Q: What does ML-HSE06 give for lead cobalt tantalum oxide (Pb2CoTaO6) (space group Fm-3m)?
A: The electronic polarisability is 19.3 Å³ per formula unit.

Q: What does ML-r2SCAN and r2SCAN+rVV10 give for In$_8$Sr$_2$Te$_5$Se$_9$ (space group P$\bar{6}$m2)?
A: The electronic polarisability is 85 Å³ per formula unit.

Q: What does ML-HSE06 give for NbMgYBaO$_6$ (space group P1)?
A: The electronic polarisability is 15.4 Å³ per formula unit.

Q: What does ML-r2SCAN and r2SCAN+rVV10 give for GaInZnTeSe$_3$ (space group P1)?
A: The electronic polarisability is 30.5 Å³ per formula unit.